Output of a DFT surrogate for known or invented materials (not first-principles results)

- trigonal Sr6La3In10Cu5 (No. 156): ML-r2SCAN lowest plasma frequency 1.38 eV
- tetragonal Co5Ga4Sn (No. 123): ML-r2SCAN lowest plasma frequency 2.74 eV
- orthorhombic La2TiPd3Ga4 (No. 62): ML-r2SCAN lowest plasma frequency 1.71 eV
- hexagonal YMgZn2 (No. 194): ML-r2SCAN lowest plasma frequency 3.14 eV